Estimates, from a fitted model

Columns: ML-estimated thermal conductivity [W m⁻¹ K⁻¹]; ML-estimated volume per atom V₀ [Å³/atom]; ML-estimated maximum zone-centre phonon frequency [meV]
Ag5KTe3 0.210 26 21
BCl7S 1.41 27 96
AsS4Sc 2.66 23 56
Zn0.84Sm0.04Mg0.1188Cd0.0012Se 3.14 23 36
BiLiSe2 0.81 24 27
Cs9GaSe6 (P2_13, #198) 0.453 42 23
BScSe3 3.83 22 100
CaP4 3.05 21 62
AlLiS2 10.4 19.7 58
KSe 1.10 35 31
NaAgSe (P4/nmm) 0.81 22 23
LiY0.97Tm0.03F4 5.3 11.9 58
BaCsPSe4 0.69 33 54
BrCs6Ho21Te34 0.84 36 21
GaO2Rb 4.24 16.4 92
CoNdSi5 20.5 16.5 53